A fitted model's guesses for known or invented materials:

amorphous H$_{51}$B$_{28}$N$_{21}$ (ρ = 2.363 g/cm³)
functional: ML-r2SCAN+rVV10
remark: a learned potential made the glass
formation energy: -0.30 eV/atom

amorphous Zr$_{46}$Ni$_{11}$N$_{43}$ (at.%)
functional: ML-r²SCAN
remark: a learned potential made the glass
formation energy: -1.36 eV/atom

amorphous Si75Co13La12 oxynitride with 13% N
functional: ML-r2SCAN+rVV10
remark: a learned potential made the glass
formation energy: -2.70 eV/atom

amorphous Mo$_{48}$Co$_{31}$Si$_{21}$ (at.%)
functional: ML-r²SCAN
remark: a learned potential made the glass
formation energy: 0.00 eV/atom

amorphous Si$_{0.86}$Ba$_{0.14}$O$_{0.51}$N$_{0.9}$
functional: ML-r2SCAN+rVV10
remark: a learned potential made the glass
formation energy: -1.76 eV/atom

amorphous TiO$_2$–GeO$_2$–HfO$_2$ (46 mol% TiO$_2$, 35 mol% GeO$_2$, 19 mol% HfO$_2$)
functional: ML-r2SCAN+rVV10
remark: a learned potential made the glass
formation energy: -2.82 eV/atom

amorphous In44Sn34Zn14Hf8 oxide
functional: ML-r2SCAN+rVV10
remark: a learned potential made the glass
formation energy: -1.93 eV/atom

amorphous (HfO$_2$)$_{0.65}$(TiO$_2$)$_{0.29}$(SrO)$_{0.06}$
functional: ML-r2SCAN+rVV10
remark: a learned potential made the glass
formation energy: -3.61 eV/atom

amorphous Si$_{65}$N$_{19}$O$_6$H$_{10}$ (at.%, ρ = 2.526 g/cm³)
functional: ML-r2SCAN+rVV10
remark: a learned potential made the glass
formation energy: -0.41 eV/atom

amorphous Ge31Sb18Se32Te19
functional: ML-r2SCAN+rVV10
remark: a learned potential made the glass
formation energy: -0.05 eV/atom

amorphous Si$_{0.65}$Ca$_{0.35}$O$_{0.68}$N$_{0.65}$
functional: ML-r2SCAN+rVV10
remark: a learned potential made the glass
formation energy: -2.20 eV/atom

amorphous In78Si17Ga5 oxide
functional: ML-r2SCAN+rVV10
remark: a learned potential made the glass
formation energy: -2.02 eV/atom

amorphous Nb58Se42 oxide
functional: ML-r2SCAN+rVV10
remark: a learned potential made the glass
formation energy: -2.18 eV/atom

amorphous Ge21Sb8Se71
functional: ML-r2SCAN+rVV10
remark: a learned potential made the glass
formation energy: -0.15 eV/atom

amorphous Co77P15Al8
functional: ML-r²SCAN
remark: a learned potential made the glass
formation energy: -0.11 eV/atom

amorphous Ge21Ag40S18Te21
functional: ML-r2SCAN+rVV10
remark: a learned potential made the glass
formation energy: -0.02 eV/atom

amorphous Ta$_{38}$Ge$_{24}$Se$_{38}$ (at.%)
functional: ML-r2SCAN+rVV10
remark: a learned potential made the glass
formation energy: -0.46 eV/atom

amorphous Si$_{0.85}$Ta$_{0.15}$O$_{0.64}$N$_{0.96}$
functional: ML-r2SCAN+rVV10
remark: a learned potential made the glass
formation energy: -1.76 eV/atom

amorphous Se$_{50}$Sb$_{25}$Ti$_{25}$
functional: ML-r2SCAN+rVV10
remark: a learned potential made the glass
formation energy: -0.61 eV/atom

amorphous (Ta$_2$O$_5$)$_{0.331}$(La$_2$O$_3$)$_{0.322}$(ZrO$_2$)$_{0.281}$(SiO$_2$)$_{0.066}$
functional: ML-r2SCAN+rVV10
remark: a learned potential made the glass
formation energy: -3.47 eV/atom

amorphous Al32Zr26Si25B17 oxynitride with 45% N
functional: ML-r2SCAN+rVV10
remark: a learned potential made the glass
formation energy: -2.26 eV/atom

amorphous (SiO$_2$)$_{0.616}$(SrO)$_{0.303}$(B$_2$O$_3$)$_{0.081}$
functional: ML-r2SCAN+rVV10
remark: a learned potential made the glass
formation energy: -3.03 eV/atom

amorphous (Al$_2$O$_3$)$_{0.408}$(PbO)$_{0.254}$(ZrO$_2$)$_{0.169}$(GeO$_2$)$_{0.169}$
functional: ML-r2SCAN+rVV10
remark: a learned potential made the glass
formation energy: -2.82 eV/atom

amorphous Si$_{0.64}$B$_{0.36}$O$_{1.61}$N$_{0.14}$
functional: ML-r2SCAN+rVV10
remark: a learned potential made the glass
formation energy: -2.65 eV/atom

amorphous (HfO$_2$)$_{0.617}$(TiO$_2$)$_{0.213}$(Al$_2$O$_3$)$_{0.064}$(MgO)$_{0.106}$
functional: ML-r2SCAN+rVV10
remark: a learned potential made the glass
formation energy: -3.54 eV/atom

amorphous (HfO$_2$)$_{0.71}$(Ta$_2$O$_5$)$_{0.161}$(Sc$_2$O$_3$)$_{0.129}$
functional: ML-r2SCAN+rVV10
remark: a learned potential made the glass
formation energy: -3.56 eV/atom

amorphous Ge$_{32}$Te$_{19}$S$_{49}$ (at.%)
functional: ML-r2SCAN+rVV10
remark: a learned potential made the glass
formation energy: -0.19 eV/atom

amorphous Zn65Sn27W8 oxide
functional: ML-r2SCAN+rVV10
remark: a learned potential made the glass
formation energy: -1.72 eV/atom

amorphous Ta$_{34}$Sb$_{22}$Se$_{44}$ (at.%)
functional: ML-r2SCAN+rVV10
remark: a learned potential made the glass
formation energy: -0.46 eV/atom

amorphous (HfO$_2$)$_{0.71}$(SrO)$_{0.29}$
functional: ML-r2SCAN+rVV10
remark: a learned potential made the glass
formation energy: -3.65 eV/atom

amorphous (TiO$_2$)$_{0.727}$(Ta$_2$O$_5$)$_{0.158}$(Sc$_2$O$_3$)$_{0.055}$(ZrO$_2$)$_{0.061}$
functional: ML-r2SCAN+rVV10
remark: a learned potential made the glass
formation energy: -3.28 eV/atom

amorphous Ge$_{41}$Te$_{19}$Se$_{30}$S$_{10}$ (at.%)
functional: ML-r2SCAN+rVV10
remark: a learned potential made the glass
formation energy: -0.10 eV/atom